A fitted model's guesses for real and hypothetical materials:

1. Li2Ca2GaAlN4 (P21): ML-r2SCAN+rVV10 Poisson ratio 0.211
2. Ga8Fe6Co3Pd16 (P4mm): ML-DFT-r2SCAN Poisson ratio 0.355
3. Si3Sb4 (P-43m): ML-DFT-r2SCAN Poisson ratio 0.236
4. Ga10Co3Bi3Ru2O28 (Cc): ML-DFT-r2SCAN Poisson ratio 0.294
5. YPd5Sn2 (I4/mmm): ML-DFT-r2SCAN Poisson ratio 0.357
6. LaAu5Zn (Pnma): ML-DFT-r2SCAN Poisson ratio 0.404
7. FeCo2InN (P4/mmm): ML-DFT-r2SCAN Poisson ratio 0.296
8. Sr3Al4P3RuO18 (Cm): ML-DFT-r2SCAN Poisson ratio 0.290
9. Rh5MnPt6 (Immm): ML-DFT-r2SCAN Poisson ratio 0.308
10. Ni8RuTe8 (Fm-3m): ML-DFT-r2SCAN Poisson ratio 0.303
11. Y2O2(SeO3) (P21/c): ML-DFT-r2SCAN Poisson ratio 0.277
12. Rb4CdSb2 (P2/m): ML-r2SCAN+rVV10 Poisson ratio 0.318
13. Mn2Au6Ag (C2/m): ML-DFT-r2SCAN Poisson ratio 0.384
14. Mg3Al2RuPt3 (Pm): ML-DFT-r2SCAN Poisson ratio 0.315
15. Pb8Ge3PS4 (R-3m): ML-DFT-r2SCAN Poisson ratio 0.285
16. La6PN4 (Cmcm): ML-DFT-r2SCAN Poisson ratio 0.277
17. Nb3Mn3SiAs2 (P-62m): ML-DFT-r2SCAN Poisson ratio 0.257
18. Li4Ti3Ag2S9 (P21): ML-r2SCAN+rVV10 Poisson ratio 0.330
19. NaCuO2 (R-3m): ML-r2SCAN+U Poisson ratio 0.250
20. MgHfCuIn (P4mm): ML-DFT-r2SCAN Poisson ratio 0.287
21. SrNbGe3 (I4132): ML-DFT-r2SCAN Poisson ratio 0.246
22. Fe3H22C22N2O19 (P63/mmc): ML-r2SCAN+rVV10 Poisson ratio 0.313
23. Y2CuAl8 (P4/mmm): ML-DFT-r2SCAN Poisson ratio 0.216
24. Ti5La4Ga (P4/mmm): ML-DFT-r2SCAN Poisson ratio 0.272
25. ScRh4BZr2 (C2/m): ML-DFT-r2SCAN Poisson ratio 0.351
26. YMg6Pt4 (P-6m2): ML-DFT-r2SCAN Poisson ratio 0.362
27. Ni6Rh2Pt (C2/m): ML-DFT-r2SCAN Poisson ratio 0.304
28. Sr2GaRh (Amm2): ML-DFT-r2SCAN Poisson ratio 0.292
29. Na3ScF6 (Pbcm): ML-DFT-r2SCAN Poisson ratio 0.289
30. Ba2Ag4Sn3Ge (P-4m2): ML-DFT-r2SCAN Poisson ratio 0.343
31. SrCuInS3 (P21/m): ML-DFT-r2SCAN Poisson ratio 0.276
32. C6H4Ag2N4 (P21/c): ML-r2SCAN+rVV10 Poisson ratio 0.311